Surrogate-model predictions for known or invented materials (not simulated directly).

Q: What does ML-r2SCAN give for Li on AlGaN2(0001)?
A: The interfacial energy per unit area (γ_int) is 0.11 J/m².

Q: What does ML-r2SCAN+rVV10 give for a (100) slab of PSBr2F in P21/c?
A: The IP is 7.06 eV.

Q: What does ML-r2SCAN+rVV10 give for Na3AuO3 in P42/mnm?
A: The elastic shear modulus is 25.3 GPa.

Q: What does ML-r2SCAN+rVV10 give for Pd(111) on top of W2C(111) (remark: this method failed a lab check)?
A: The work of separation (WoS) is 4.04 J/m².

Q: What does ML-r2SCAN with HSE06 band edges give for the point defect Va_Ga in Ga2SiSe in I-42d (in the growth that favours it most) (remark: further charges may be stable)?
A: The ΔHf (EF = E_VBM + Eg/2) is 1.83 eV.

Q: What does ML-r2SCAN give for Tb2Co2Sn2C in C2/m?
A: The plasma frequency ωp is 2.61 eV.

Q: What does ML-HSE06 + SOC give for the GaAs0.375P0.625–AlP heterointerface, coherently strained to (001)-oriented GaAs (remark: this method failed a lab check)?
A: The valence-band offset (GaAs0.375P0.625 minus AlP) is 0.74 eV.

Task: estimate the ML-r2SCAN result for Tl in Cu at 500 K.
Answer: grain boundary segregation free energy -0.75 eV

Task: estimate the ML-HSE06 result for the (131) surface of NiNd4O7 in Cmcm (from the bulk band edges) (remark: 4f levels left out).
Answer: IP 5.70 eV

Q: What does ML-r2SCAN give for Ta2O5 in P-3m1?
A: The estimated band gap is 3.45 eV.

Q: What does ML-r2SCAN+U give for C30H34O8 in C2?
A: The elastic shear modulus is 5.2 GPa.

Task: estimate the ML-r2SCAN+rVV10 with HSE06 band edges result for monolayer BiOCl on a Ca2N electrode (remark: this method failed a lab check).
Answer: n-type barrier height -0.35 eV